Estimates, from a fitted model

For each compound: ML-estimated E_g [eV]; ML-estimated characteristic Debye temperature [K]; ML-estimated highest Γ-point phonon frequency [cm^-1]; ML-estimated isotropic shear modulus [GPa]; ML-estimated formation enthalpy per atom [eV/atom]
K2MgGeSe4 [I-42m] is 2.74 200 325 13 -1.1
barium yttrium rhodium oxide Ba3YRhO6 is 2.35 348 582 52 -2.8
GaH3YBr3 is 4.54 172 1723 8 -1.0
CH5N2InBr3 is 3.02 167 3159 6.0 -0.49
barium lead selenide Ba0.75Pb0.25Se is 1.85 186 131 23 -1.8
RbAlCl4 is 7.31 166 485 5.5 -2.1
InO2.9S0.1H3 is 4.39 384 3271 26 -1.3
Ba0.5NO2Sr0.5Ta is 2.10 442 794 110 -2.6